Estimates, from a fitted model

# ML-estimated bulk modulus [GPa]; ML-estimated melting temperature [K]
GeClO: 16, 559
Sn0.04Mo3.96: 260, 2807
Eu2Pd intermetallic: 33, 1030
Ca2.99Li0.01Co1.96Al0.04Ge3O12: 150, 1822
TbMn4Ga10 intermetallic: 90, 1161
titanium rhenium oxide TiReO4: 210, 1821
indium aluminum barium oxide InAlBaO4: 90, 1929
gadolinium aluminum silicide GdAl3Si3: 78, 1275
NaMgInGe3O9: 100, 1591
Bi2CeNbO9Sn: 100, 1546
calcium zinc fluoride Ca0.4Zn0.6F2: 73, 1186
MnSi0.06Ge0.94: 110, 1167
ytterbium palladium antimonide YbPd2Sb2: 90, 1416
Os5Pb intermetallic: 270, 2173
vanadium antimonide (VSb) (Fm-3m): 80, 1596
Sr3Ta2FeO9: 150, 2080
Mn0.94Zn0.06HO2: 100, 1193
yttrium manganese carbide YMn2C2: 130, 1995
potassium lanthanum chloride K3LaCl6: 17, 939
B2Ge3N: 130, 1277
P3Se: 19, 703
calcium manganese sulfide Ca14MnS11 (I4_1/acd): 58, 1920
sodium calcium aluminum oxide NaCa4Al3O9 (Ama2): 100, 1927
Ba3Fe8Ta: 59, 1265
Sn3Sb4O12 (I-43d): 46, 1246
Hf2AlMo2 intermetallic: 160, 1929
zinc erbium antimonide Zn2.97Er0.03Sb2: 52, 913
magnesium cobalt iridium boride Mg2CoIr5B2: 250, 1737
hafnium tantalum carbide Hf0.3Ta0.7C0.967: 310, 3950
vanadium gold oxide VAuO4: 41, 902
Y2Os2O7: 200, 2045
NbFeTeO6: 90, 1267